Calculated results with some random noise added

* 4H-CSi, migration of the phosphorus interstitial, charge state -1: approximate HSE06 2D migration barrier in the (0 0 1) plane 1.4 eV
* HfO2 (Pca2_1, orthorhombic), strontium–yttrium defect pair (SrHf–YHf): approximate HSE06 (remark: the host may rearrange around Sr_Hf–Y_Hf(+2); the host may rearrange around Sr_Hf–Y_Hf(+1)) (2+/+) level relative to the valence band maximum 0.98 eV